Estimates, from a fitted model

For each compound: ML-estimated band gap [eV]; ML-estimated Debye temperature [kelvin]; ML-estimated formation enthalpy [eV per atom]
RbB3P2S10: 3.45, 240, -0.60
Zn4As6Pd9Se2S26: 1.58, 231, -0.38
Sr10V6SO24: 1.40, 431, -2.99
Sn0.9Ge0.1Se: 0.84, 190, -0.43
Hg3AsS4Cl0.94Br0.06: 2.44, 165, -0.33
CuI0.9F0.1: 2.77, 167, -0.38
Al0.45Cd0.55Sb0.87Te0.13: 1.06, 209, -0.23
Gd0.4Y3.6W4O11: 0.66, 424, -2.80
NaHgPS4 (I-4): 2.96, 190, -0.61
Hg7GeSe5I: 1.24, 128, -0.22
Zn3BaO4: 3.51, 370, -2.09
Ce3MoS7: 1.57, 282, -1.88
LaV2AsO8: 2.71, 400, -2.59
Ge3As3Au: 0.73, 231, -0.05
Ca3B2Sb4: 0.91, 238, -0.52
Mg0.828Ga2Fe0.092O4: 4.38, 618, -2.47
Cs4In2SnGeS8: 2.84, 160, -1.06
Cs2SnBr4Cl2: 3.35, 118, -1.58
Na2TeBr6: 2.29, 141, -1.02
BaGdBO4 (#12): 5.90, 359, -3.38
HfPdS4: 1.21, 236, -1.01
SnCuSiSeS4: 1.67, 271, -0.57
CsV(CuS2)2: 1.49, 232, -0.90
Al0.12Rh0.266Ir0.114In0.5P: 0.81, 323, -0.49
La2O2CN1.84Br0.16 (P-3m1): 4.09, 303, -2.35
Cs0.14Rb0.86TeI3: 1.45, 105, -0.77
Cs2LaBr5: 5.54, 134, -2.24
DyBaAgSe3 (#63): 2.10, 210, -1.74
Ba2SeBr: 2.51, 178, -2.28
Cs2KPrI6 (#14): 3.67, 103, -1.74
PrTa2KO7: 3.82, 381, -3.19
CdI1.9F0.1 (R3m): 3.41, 122, -0.75